None of the values below was calculated or measured; each is a machine-learned estimate of what the named method would yield. Some random noise has been added.

System: interstitial Au and interstitial Ag on neighbouring sites in germanium; functional: surrogate HSE06; neutral binding energy (referenced to the two isolated neutral defects, positive if pairing is favoured): 1.53 eV.
For a system consisting of a defect pair in rutile TiO2 with the Mn-on-Ti substitution next to Te substituting for O, the surrogate HSE06 neutral binding energy (referenced to the two isolated neutral defects, positive if pairing is favoured) is 1.75 eV.
Using surrogate r2SCAN, we find that the relaxed separation work (lower of the values for leaving the impurity on the film or on the substrate) for Ni(111)/monoclinic tungsten trioxide-type WO3(010) with 2.7e14 atoms/cm² of F between film and substrate (remark: not checked against measurements) is 0.9 J/m².
Entry for the Tl(0001)/Fe2P-type Pd2Si(0001) junction incorporating O at 1.00 monolayer coverage (remark: not checked against measurements): surrogate r2SCAN relaxed work of adhesion = 0.7 J/m2.
With surrogate HSE06, the neutral-state binding energy for a single Bi atom replacing Al and the Bi-on-N substitution in adjacent positions in the wurtzite AlN lattice is 0.83 eV.
The surrogate r2SCAN+rVV10 prediction for the work of separation of Bi(0001) on Mo-ended SrMoO3(001) (cubic perovskite structure) with a sheet density of 1.4e15 O atoms per cm² between them (remark: this method has passed no lab check, and failed one on pairs that react) is 1.3 J/m2.
Entry for an interstitial Na atom at the Ge(111) face beneath a layer of PdGe (MnP type) (remark: an idealized interface): surrogate r2SCAN interface segregation energy = about -1.73 eV.
The association energy (energy released on pairing, with all species neutral) obtained with surrogate HSE06 for an extra Cu atom between lattice sites with Hf at an interstitial site as its nearest neighbour in 3C-SiC is 1.6 eV.
The entry for Hf at an interstitial site with an extra Na atom between lattice sites as its nearest neighbour in SiGe, ordered as zinc blende (the real alloy is random) records the surrogate HSE06 pair binding energy (neutral charge states, negative if unbound) as about 0.79 eV.
With surrogate r2SCAN, the relaxed work of separation (impurity left on the energetically preferred surface) for the interface between Cd(0001) and B-ended CuAl2-type Mo2B(001) containing 9.8 atoms of H per square nanometre (remark: not checked against measurements) is 0.47 J/m².
We report the surrogate HSE06 pair binding energy (neutral charge states, negative if unbound) for the nearest-neighbour pair of the Br_Se substitutional defect and a single B adatom in monolayer WSe2 as about 1.4 eV.
What does surrogate r2SCAN give for the dopant segregation energy of a substitutional As atom at the interface between Ni3Si (Cu3Au type) and Ge(111) (remark: an idealized interface)? -1.34 eV.
Within surrogate HSE06, the defect-pair binding energy (all species neutral, positive for attraction) for a single Zn interstitial immediately neighbouring a single F atom replacing Si in Si (Fd-3m) comes to 3.28 eV.
If surrogate r2SCAN+rVV10 is used for CuAu(101)/B-ended NbB2(0001) (aluminium diboride structure) with 8.0 atoms of N per square nanometre between film and substrate (remark: this method has passed no lab check, and failed one on pairs that react), the resulting relaxed work of adhesion is about 0.5 J/m².
For reference, the surrogate r2SCAN+rVV10 relaxed work of separation (impurity left on the energetically preferred surface) for In(101) on Al-ended LiAlO2(101) (γ-LiAlO2 structure) with H at 12.0 atoms per nm² where the two meet (remark: this method failed a lab check: a work of adhesion's change between two substrates) is 0.49 J/m2.
Based on surrogate HSE06, the interstitial binding energy (relative to the existing neutral cluster and a distant neutral interstitial, positive if bound) for one N atom in an interstitial position added to the Ge4V complex in silicon is estimated at 3.2 eV.
We consider monolayer MoSe2 containing a single vanadium atom replacing Mo and the S_Se substitutional defect as nearest neighbours, for which the surrogate HSE06 binding energy (separated minus paired, all defects neutral) is 0.5 eV.
Modelling the Zr_i defect next to one Bi atom in place of a host Si atom in SiGe, ordered as zinc blende (the real alloy is random) with surrogate HSE06, one finds that the neutral binding energy (referenced to the two isolated neutral defects, positive if pairing is favoured) is -0.1 eV.
